Surrogate-model predictions

Task: estimate the ML-predicted r2SCAN+rVV10 result for the Li(110)–BaWO4(001) interface (remark: this method failed a lab check: a work of adhesion's change between two substrates).
Answer: work of separation 0.88 J/m²